InZnAsSe (R3m), As_Se defect, in the growth limit that most favours this defect by ML-r2SCAN+rVV10 with HSE06 band edges (remark: further charges may be stable) => formation energy E_f of the defect with charge -1 for a Fermi level at the top of the valence band 0.59 eV